Surrogate-model predictions

Pb(111) on CaSnO3(001) (orthorhombic perovskite structure) | ML-estimated r2SCAN+rVV10 (remark: this method failed a lab check: a work of adhesion's change between two substrates) | reversible work per unit area to separate the interface into two free surfaces: 0.82 J/m^2
MoN (112̄0) on Sn (101) | ML-estimated r2SCAN+rVV10 | work per unit area to separate the interface into two free surfaces: 2.09 J/m^2
V₆Si₅ (010) on tetragonal MoO₂ (101) | ML-estimated r2SCAN+rVV10 | work per unit area to separate the interface into two free surfaces: 2.72 J/m^2
Im-3m Fe(110) on R-3m CuAlO2(01-12) | ML-estimated r2SCAN+rVV10 (remark: this method failed a lab check: work of separation) | work per unit area to separate the interface into two free surfaces: 1.57 J/m^2